formula & symmetry & method & elastic tensor component C66 [GPa] \\
\hline
Ga₄Mg₃Sn & P4/mmm & ML-DFT-r2SCAN & 14.9 \\
PtAgAu & C2/m & ML-DFT-r2SCAN & 51.6 \\
Al₄N₂S₃ & C2/m & ML-DFT-r2SCAN & 81.2 \\
Co₂AlTe & I4/mmm & ML-DFT-r2SCAN & 69.1 \\
Y₁₈In₇Bi₁₀Te₁₄Rh₅ & Cm & ML-r²SCAN+rVV10 & 34.9 \\
Y₈SnSb₃P₄ & P4 & ML-r²SCAN+rVV10 & 43.9 \\
Fe(CO₄)₂ & P1 & ML-r²SCAN+U & 16.1 \\
Ru₅Zn₄Ge & P4/mmm & ML-DFT-r2SCAN & 119.2 \\
K₂CoTeO₂(NbO₄)₂ & P4₁2₁2 & ML-r²SCAN+U & 57.9 \\
Pd₅Rh₂Pt & I4/mcm & ML-DFT-r2SCAN & 80.2 \\
KAl₂PSe₂ & P4̄m2 & ML-r²SCAN and PBEsol+U & 22.9 \\
Tl₅Nb₂Se₄Cl₉ & Immm & ML-r²SCAN+rVV10 & 9.8 \\